Rough figures, taken from calculations and perturbed at random

compound & space group & system & method & remark & result \\
\hline
crystalline InGaZnO4, with Ga and Zn ordered in rows & - & single Si atom replacing Ga in the first coordination shell of Ga occupying one Zn site & approximate HSE06 & - & complex binding energy with E_F at the valence band's top 0.09 eV \\
HfO2 & - & 0 state of Mn on interstitial sites, polar orthorhombic, unpaired electrons: 1 & approximate r2SCAN & If the spin changes on the way, to 3 unpaired electrons, the barrier in r2SCAN could be as low as 1.61 eV; If the spin changes on the way, to 3 unpaired electrons, the barrier in HSE06 could be as low as 1.47 eV & migration energy (along [0 0 1]) 1.93 eV \\
HfZrO4 & Pc & Al on Zr's site next to Ta on Hf's site, an ordered alloy & approximate HSE06 & - & position of the +1/0 level above the VBM 0.35 eV \\
fluorite CaF2 & - & Na_Ca-V_Ca complex & approximate HSE06 & the host may rearrange around Na_Ca–v_Ca(-1) & transition level above valence band (-1/-2) 2.38 eV \\
β-Ga2O3 & - & C_O-Li_Ga complex & approximate HSE06 & C_O–Li_Ga(-2) has rearranged away from the named sites & binding energy associated with C_O(0) + Li_Ga(-2) → C_O–Li_Ga(-2) -0.17 eV \\
wurtzite AlN & P63mc & nearest-neighbor pair of Ti on the Al site and C in place of one N atom & approximate HSE06 & at or just beyond a band edge in HSE06 & position of the -1/-2 level above the VBM 6.27 eV \\
ZnO & P63mc & interstitial N in the +1 charge state, wurtzite, unpaired electrons: 2 & approximate HSE06 & - & rate-limiting migration barrier (in all three dimensions) 3.24 eV \\
bixbyite In2O3 & - & Sc_In bound to a nearest-neighbour In vacancy with charge -3 & approximate r2SCAN & - & rate-limiting migration barrier (in all three dimensions) 2.69 eV \\